Learned estimates of DFT results for possibly hypothetical materials (not simulated directly)

Compound & Symmetry & Method & Maximum effective transverse piezoelectric coefficient e$_{31}$,f [C m⁻²] \\
\hline
tetragonal F$_{8}$RaSrZn$_{2}$ & I$\bar{4}$ & ML-r2SCAN & 0.31 \\